LaAu2B (P6222), Au migration by the vacancy mechanism, path: the easiest
functional: ML-r²SCAN on a learned potential's paths
migration energy barrier: 0.61 eV

amorphous Si0.41La0.35Y0.18Mg0.06O1.001N0.45
functional: ML-HSE06
remark: a learned potential made the glass
predicted bandgap energy with band tails included: 4.05 eV

amorphous Si0.83Sr0.17O1.471N0.239
functional: ML-r²SCAN
remark: a learned potential made the glass
predicted bandgap energy with band tails included: 3.68 eV

La3 S4 Y1 (Pm-3m, no. 221)
functional: ML-r²SCAN+rVV10
G: 44.7 GPa

Sr0.5Pb0.5HfO3/NaNbO3 on GdScO3(001)
functional: an ML model of a dielectric-dependent hybrid + spin-orbit coupling
remark: this method failed a lab check
CBM of the second layer relative to the first layer: -1.58 eV

Li4MgCd3Hg4Bi4 (F-43m), Mg on Li's site
functional: ML-DD-RSH-CAM
remark: further charges may be stable
(1+/0) level relative to the valence band maximum: 0.22 eV

Al1 Mn2 O9 Sr4 (P1, no. 1)
functional: ML-r²SCAN+U
remark: without LO-TO splitting
highest Γ-point phonon frequency: 783 cm^-1

CdSe/In0.625Ga0.375As0.8125Sb0.1875 on Al0.6875Ga0.3125As(001)
functional: ML-HSE06 + spin-orbit coupling
remark: this method failed a lab check
VBM of the first layer relative to the second layer: -1.07 eV

Cr1 Ta1(10-12) slab (P6_3/mmc, no. 194)
functional: ML-r²SCAN
workfunction: 4.10 eV

orthorhombic titanium digermanide (001) on an orthorhombic ScAlN2(110) [wurtzite (10-10)] substrate
functional: ML-r²SCAN+rVV10 with HSE06 band edges
remark: this method failed a lab check
electron injection barrier: 1.72 eV

amorphous Si0.65La0.33Al0.02O1.029N0.53
functional: an ML model of a learned potential
ρ_mass: 4.16 g/cm³

amorphous Fe73B13W8Al6
functional: ML-r²SCAN
remark: a learned potential made the glass
mass density ρ_m: 8.46 g/cm³